Estimated by a model fitted to DFT

Q: What does estimated r²SCAN+rVV10 give for I4/mmm Ca4As2O(101) on Fd-3m Ge(111)?
A: The interface separation energy is 1.26 J/m2.

Task: estimate the estimated r²SCAN+rVV10 result for cubic LaPd<sub>3</sub> (100)/hexagonal Zr<sub>3</sub>Al<sub>3</sub>C<sub>5</sub> (0001).
Answer: interface separation energy 3.71 J/m2

Task: estimate the estimated r²SCAN+rVV10 result for tetragonal Ba<sub>2</sub>ZrO<sub>4</sub> (001)/orthorhombic BiInO<sub>3</sub> (110).
Answer: interface separation energy 0.96 J/m2

Q: What does estimated r²SCAN+rVV10 give for B2 ErMg (111)/tetragonal FePt (100)?
A: The interface separation energy is 3.9 J/m2.

Task: estimate the estimated r²SCAN+rVV10 result for cubic ScSe (100)/hexagonal Zr<sub>5</sub>Si<sub>3</sub> (10-10).
Answer: interface separation energy 1.96 J/m2

Q: What does estimated r²SCAN+rVV10 give for δ-Ni<sub>2</sub>Si (001)/cubic Mo<sub>3</sub>Ge (100)?
A: The interface separation energy is 4.58 J/m2.

Task: estimate the estimated r²SCAN+rVV10 result for Ni (001) on a CdF<sub>2</sub> (111) (fluorite structure) substrate (remark: this method failed a lab check: a work of adhesion's change between two substrates).
Answer: work of interfacial separation per unit area 1.05 J/m2

Task: estimate the estimated r²SCAN+rVV10 result for rhombohedral Ni<sub>3</sub>C (11-23)/monoclinic As<sub>2</sub>Te<sub>3</sub> (001) (remark: this method failed a lab check: work of separation).
Answer: interface separation energy 2.04 J/m2

Task: estimate the estimated r²SCAN+rVV10 result for rutile IrO<sub>2</sub> (101)/AlB2-type YbSi<sub>2</sub> (11-20).
Answer: interface separation energy 3.06 J/m2

Task: estimate the estimated r²SCAN+rVV10 result for B2 HoRh (111)/orthorhombic Gd<sub>3</sub>NbO<sub>7</sub> (111) (remark: this method failed a lab check: work of separation).
Answer: interface separation energy 2.09 J/m2

Task: estimate the estimated r²SCAN+rVV10 result for P21/m TaS3(10-2) on I4/mcm BaTe2(112) (remark: this method failed a lab check: work of separation).
Answer: interface separation energy 0.35 J/m2

Q: What does estimated r²SCAN+rVV10 give for monoclinic ZrSe<sub>3</sub> (001)/cubic BN (110)?
A: The interface separation energy is 0.28 J/m2.

Q: What does estimated r²SCAN+rVV10 give for P63/mmc Er(0001) on P6/mmm ThNi2(10-11)?
A: The interface separation energy is 2.95 J/m2.

Q: What does estimated r²SCAN+rVV10 give for bcc Li (100)/α-Pt<sub>2</sub>Si (101)?
A: The interface separation energy is 2.8 J/m2.

Q: What does estimated r²SCAN+rVV10 give for hexagonal Ti<sub>2</sub>InN (0001)/cubic LaRh<sub>2</sub> (110)?
A: The interface separation energy is 4.3 J/m2.

Task: estimate the estimated r²SCAN+rVV10 result for fcc Au (110)/orthorhombic Ba<sub>3</sub>P<sub>4</sub> (010) (remark: this method failed a lab check: work of separation).
Answer: interface separation energy 1.5 J/m2

Q: What does estimated r²SCAN+rVV10 give for Al(001) on VB(101) (CrB structure) (remark: this method has passed no lab check, and failed one on pairs that react)?
A: The work of interfacial separation per unit area is 3.37 J/m2.

Task: estimate the estimated r²SCAN+rVV10 result for Cmcm CrB(010) on I-42d AgInSe2(110) (remark: this method failed a lab check: work of separation).
Answer: interface separation energy 2.22 J/m2

Q: What does estimated r²SCAN+rVV10 give for antiperovskite Ti<sub>3</sub>AlC (110)/tetragonal BiOI (001) (remark: this method failed a lab check: work of separation)?
A: The interface separation energy is 1.29 J/m2.

Q: What does estimated r²SCAN+rVV10 give for orthorhombic SrNbO<sub>3</sub> (101)/cubic C (100) (remark: this method failed a lab check: work of separation)?
A: The interface separation energy is 3.8 J/m2.

Q: What does estimated r²SCAN+rVV10 give for pyrite-type RuTe<sub>2</sub> (100)/cubic C (110)?
A: The interface separation energy is 1.44 J/m2.

Q: What does estimated r²SCAN+rVV10 give for F-43m GaSb(110) on R-3m CuRhO2(10-14)?
A: The interface separation energy is 1.43 J/m2.

Q: What does estimated r²SCAN+rVV10 give for Pmmn CuTe(001) on P4/mbm RbAlF4(100) (remark: this method failed a lab check: work of separation)?
A: The interface separation energy is 0.21 J/m2.

Task: estimate the estimated r²SCAN+rVV10 result for cubic Cu<sub>3</sub>TaS<sub>4</sub> (100)/orthorhombic CaTiO<sub>3</sub> (010).
Answer: interface separation energy 1.07 J/m2

Task: estimate the estimated r²SCAN+rVV10 result for cubic GaP (111)A/orthorhombic Y<sub>3</sub>TaO<sub>7</sub> (110).
Answer: interface separation energy 1.51 J/m2

Q: What does estimated r²SCAN+rVV10 give for TiN (001) on a Ga<sub>2</sub>O<sub>3</sub> (0001) (corundum structure) substrate (remark: this method failed a lab check: a work of adhesion's change between two substrates)?
A: The work of interfacial separation per unit area is 1.09 J/m2.

Task: estimate the estimated r²SCAN+rVV10 result for P4/mbm Ta3B2(100) on Fm-3m NaBr(100) (remark: this method failed a lab check: work of separation).
Answer: interface separation energy 0.58 J/m2

Task: estimate the estimated r²SCAN+rVV10 result for sulvanite-type Cu<sub>3</sub>VSe<sub>4</sub> (100)/orthorhombic ZnSb (100).
Answer: interface separation energy 0.57 J/m2

Q: What does estimated r²SCAN+rVV10 give for Mn5Si3-type Y<sub>5</sub>Si<sub>3</sub> (10-10)/cubic FeSi (110) (remark: this method failed a lab check: work of separation)?
A: The interface separation energy is 3.28 J/m2.

Q: What does estimated r²SCAN+rVV10 give for fcc Pd (111)/monoclinic Nb<sub>2</sub>Se (100)?
A: The interface separation energy is 3.16 J/m2.

Task: estimate the estimated r²SCAN+rVV10 result for Cmc21 BaMgF4(010) on P21/c Ca3WO6(10-1).
Answer: interface separation energy 0.93 J/m2

Q: What does estimated r²SCAN+rVV10 give for cubic TiN (100)/L21 Co<sub>2</sub>FeSi (100)?
A: The interface separation energy is 3.06 J/m2.